# Machine-learning estimates for possibly hypothetical materials (not first-principles results)

| crystal | theory | interface energy [J/m²] |
|---|---|---|
| Mo3S4/O-terminated diamond(111) contact | ML-r²SCAN | -2.76 |
| ScNiSi/ZnS(001) contact | ML-r²SCAN | -0.18 |